# Estimates from a network trained on simulations for known or invented materials (not simulated directly)

| crystal | symmetry | case | functional | result |
|---|---|---|---|---|
| PrSc2Si2C | No. 123 | (001) slab | ML-DFT-PBEsol | E_vac − EF 2.51 eV |
| sodium indium aluminum fluoride NaIn2AlF6 | No. 225 | - | ML-DFT-r2SCAN | mh* 2.36 mₑ |